Machine-learning estimates, not calculations

1. cubic PtAl(100) covered by orthorhombic PdGe(101): estimated r²SCAN+rVV10 work of separation 2.3 J/m²
2. orthorhombic Ru5Si3(010) covered by cubic Pt(100): estimated r²SCAN+rVV10 work of separation 4.5 J/m²
3. cubic LiBr(100) covered by rhombohedral PdCoO2(0001): estimated r²SCAN+rVV10 (remark: this method failed a lab check: work of separation) work of separation 1.3 J/m²
4. tetragonal ZnF2(100) covered by hexagonal GaS(0001): estimated r²SCAN+rVV10 work of separation 0.3 J/m²
5. Fm-3m ErAs(100) on I4/mmm TaNi2(112): estimated r²SCAN+rVV10 work of separation 2.6 J/m²
6. hexagonal Tb(10-11) covered by cubic Al(111): estimated r²SCAN+rVV10 work of separation 2.4 J/m²
7. tetragonal NbAs(103) covered by cubic TbAs(100): estimated r²SCAN+rVV10 work of separation 1.1 J/m²
8. P63/mmc Mg(10-11) on Pm-3m SrMg(110): estimated r²SCAN+rVV10 work of separation 1.2 J/m²
9. orthorhombic SrZnO2(001) covered by rhombohedral NaN3(11-20): estimated r²SCAN+rVV10 work of separation 1 J/m²
10. Sc(0001) in contact with SrSnO3(001): estimated r²SCAN+rVV10 (remark: this method failed a lab check: a work of adhesion's change between two substrates) work of separation 5.2 J/m²
11. tetragonal MnPd(001) covered by trigonal SiTe2(10-10): estimated r²SCAN+rVV10 work of separation 2.2 J/m²
12. orthorhombic Y4C5(110) covered by hexagonal Os(0001): estimated r²SCAN+rVV10 work of separation 3 J/m²